# Predictions of a model fitted to DFT for known or invented materials (not simulated directly)

We ran ML-r²SCAN on Pr4Sc2MoIrO16 (R3) (at 300 K) and found that its median vg of heat-carrying phonons is 2.79 km/s.

We ran ML-r2SCAN+U on MnHf4P6O24 (No. 148) (temperature: 300 K) and found that its median vg of heat-carrying phonons is 2.67 km/s.

When SnCd2Se4 (No. 121) (temperature: 300 K) is calculated with ML-r²SCAN, the median vg of heat-carrying phonons is 1.56 km/s.

When MnYTeO6 (C2/c) (at 300 K) is calculated with ML-r2SCAN+U, the median vg of heat-carrying phonons is 3.17 km/s.